Predictions of a model fitted to DFT:

When amorphous As30Ga70 is calculated with ML-r2SCAN with HSE06's shift (remark: a learned potential made the glass; this method failed a lab check), the predicted optical gap E$_{opt}$ from Tauc extrapolation is 0.90 eV.